Compound	Space group	Functional	Intraband plasma frequency [eV]
RhIrSb4	P4/mmm	ML-r2SCAN	3.97
LaTi4Al2InNi4Pt4	P-4m2	ML-r2SCAN	2.52
Ti$_{24}$AgRh$_{32}$Au$_7$	No. 123	ML-r2SCAN	2.81
RhIr$_3$Si$_2$	No. 44	ML-r2SCAN	4.98
Sn (elemental tin)	No. 65	ML-r2SCAN+rVV10	9.34
TiMo$_3$Mn$_2$P$_4$	No. 38	ML-r2SCAN	2.07
Sr$_3$Nb$_{11}$Si$_9$	No. 157	ML-r2SCAN	1.94
La$_2$Pd$_3$Sn$_4$	No. 12	ML-r2SCAN	3.42
Ta$_2$Mn$_4$CoB$_3$	No. 12	ML-r2SCAN	2.37
Cu$_6$AuGa$_2$	No. 71	ML-r2SCAN	6.71
Sc6GaAl3	P21/m	ML-r2SCAN	1.79
Tl$_3$PbBi	No. 187	ML-r2SCAN+rVV10	4.68
Tb$_7$Y$_3$NiSnMoAu	No. 225	ML-r2SCAN	2.10
ZnNiRh	Imma	ML-r2SCAN	4.70
Sc2Zr2Al2GaZn	P-4m2	ML-r2SCAN	3.47